These calculated values have been blurred a little, so none is exact

formula, system, functional, charge-state transition level (2-/4-) referenced to the VBM [eV]
monoclinic hafnia, Mg–Sn defect pair (Mg_Hf–Sn_Hf), approximate hybrid DFT (HSE06), 4.67